crystal	space group	functional	remark	result
Sb7PSe8I8	R3m	ML-r2SCAN+rVV10	-	E_form -0.25 eV per atom
La₀.₅Bi₀.₅InO₃/AgNbO₃ heterojunction grown on Sr₀.₅Pb₀.₅HfO₃(001)	-	an ML model of a dielectric-dependent hybrid + SOC	this method failed a lab check	valence band step from AgNbO₃ to La₀.₅Bi₀.₅InO₃ -0.18 eV
Sr(111) on Y2O3(110) (bixbyite structure)	-	ML-r2SCAN+rVV10	this method failed a lab check	interface separation energy 0.91 J/m2
Pd dissolved in W at 550 K	-	ML-DFT-r2SCAN	-	intergranular segregation free energy -1.51 eV